Estimates for ideal, clean interfaces

At the ML-r²SCAN+rVV10 level, Pt2Ge3(201) (Pnma) on top of SiC2N4(100) (Pn-3m) (remark: this method failed a lab check: work of separation) shows a work per unit area to separate the interface into two free surfaces of 0.78 J/m².
According to ML-r²SCAN+rVV10, P63/mmc Zn(0001) on P4132 Nb3Al2C(100) has a work per unit area to separate the interface into two free surfaces of 2.75 J/m².
According to ML-r²SCAN+rVV10, Cu2HgSiTe4(110) (I-42m) on top of ThCl4(101) (I41/amd) has a work per unit area to separate the interface into two free surfaces of 0.33 J/m².
At the ML-r²SCAN+rVV10 level, Pm-3m SrHg(100) on R-3m B6O(0001) (remark: this method failed a lab check: work of separation) shows a work per unit area to separate the interface into two free surfaces of 2.17 J/m².
According to ML-r²SCAN+rVV10, Ti2GaN(0001) (P63/mmc) on top of ZrSi(010) (Cmcm) has a work per unit area to separate the interface into two free surfaces of 4.56 J/m².
At the ML-r²SCAN+rVV10 level, Yb(100) (Fm-3m) on top of Zr3Ge(100) (P42/n) shows a work per unit area to separate the interface into two free surfaces of 2.02 J/m².
At the ML-r²SCAN+rVV10 level, Zn(0001) on Nb2C(01−11) (anti-CdI2 structure) (remark: this method has passed no lab check, and failed one on pairs that react) shows a reversible work per unit area to separate the interface into two free surfaces of 2.62 J/m².
At the ML-r²SCAN+rVV10 level, Hf2Si(101) (I4/mcm) on top of Ti6Ge5(010) (Ibam) shows a work per unit area to separate the interface into two free surfaces of 2.86 J/m².
At the ML-r²SCAN+rVV10 level, Ta3Al2C(100) (P4132) on top of Co2Si(100) (Pnma) shows a work per unit area to separate the interface into two free surfaces of 5.83 J/m².
At the ML-r²SCAN+rVV10 level, Ca2Sn(001) (Pnma) on top of ThOTe(001) (P4/nmm) shows a work per unit area to separate the interface into two free surfaces of 0.64 J/m².
At the ML-r²SCAN+rVV10 level, Pa-3 PdSb2(100) on Fm-3m NbN(100) shows a work per unit area to separate the interface into two free surfaces of 1.47 J/m².
According to ML-r²SCAN+rVV10, Tl(0001) on MgCO3(10−14) (calcite structure) (remark: this method failed a lab check: a work of adhesion's change between two substrates) has a reversible work per unit area to separate the interface into two free surfaces of 0.36 J/m².